Values estimated by a neural network for real and hypothetical materials (not calculations).

* InxGa1−xSb (x = 0.1875)/InxGa1−xSb (x = 0.5) grown on In0.5Al0.5Sb(001): ML-HSE06 with spin–orbit coupling (remark: this method failed a lab check) electron barrier from the first layer into the second 0.0 eV
* Re(0001) on HfGeO4(112) (scheelite structure): ML-r2SCAN+rVV10 with HSE06 band edges electron barrier 2.7 eV
* Cu8Cd4Sn4SbTe15 in Cm, (210) surface: ML-DFT (r2SCAN) surface energy 0.3 J/m²
* Ga2ZnBaO5 in C2, #5: ML-DFT (r2SCAN) static dielectric constant 11
* In2EuP2 in P63/mmc, #194, diffusion of interstitial In, path: the easiest: ML-r2SCAN+rVV10 on a learned potential's paths migration barrier 0.4 eV
* Pd3AgGe in P4/nmm: ML-DFT (r2SCAN) bulk modulus 147 GPa
* interface between CuAu (101) and CaCO3 (10−14): ML-r2SCAN+rVV10 with HSE06 band edges electron barrier 4.0 eV
* Fm-3m SrF2(111) on Pnma CaSc2O4(100), fit 2: ML-r2SCAN+rVV10 (remark: this method failed a lab check) work of separation 0.7 J/m²
* Mn7MgSe8 in F-43m, #216, diffusion of interstitial Se, path: the easiest: ML-r2SCAN on a learned potential's paths migration barrier 0.4 eV
* amorphous N62W38: ML-DFT (r2SCAN) (remark: a learned potential made the glass; the modulus is about 15% above a fully relaxed glass's) Young's modulus 172 GPa
* BiScxIn1−xO3 (x = 0.5)/YScxIn1−xO3 (x = 0.75) grown on BiScO3(001): an ML model of a dielectric-dependent hybrid with spin–orbit coupling (remark: this method failed a lab check) electron barrier from the first layer into the second 2.0 eV
* AgB4AsCO7 in P21/m, #11: ML-hybrid DFT (HSE06) electronic permittivity 3.0
* Bi9Ni15Mn2Th6 in P4mm, #99: ML-r2SCAN+rVV10 estimated band gap 0.0 eV
* amorphous Sb41Te59: an ML model of a learned potential density 6.0 g/cm³
* AlEr2 in I4/mmm, #139: ML-DFT (r2SCAN) shear modulus 37 GPa
* PuMnCd2O6 in R-3, #148: ML-r2SCAN+U estimated band gap 0.9 eV